Rough figures, taken from calculations and perturbed at random

According to approximate HSE06, P on Se's site next to Ta on W's site in bulk 2H-WSe2 has a thermodynamic 0/-1 level above the valence band of 0.48 eV.